Crystal  Space group  Functional  Remark  Result
Cu₄W₅O₁₇  P-1, #2  ML-DFT-r2SCAN  -  electronic part of the relative permittivity (εel) 6.86
melt-quenched amorphous Si₂₂.₂Mg₁₃.₂Sc₃.₅O₅₇.₄N₃.₇  -  ML-DFT-r2SCAN  a learned potential made the glass  predicted band gap including tail states 3.83 eV
H impurity in W at T = 600 K  -  ML-DFT-r2SCAN  -  grain boundary segregation free energy -1.42 eV
NiSb₂(010) [Pnnm] deposited on CaSnO₃(001) [Pnma]  -  ML-r2SCAN+rVV10  this method failed a lab check  interface separation energy 0.94 J m-2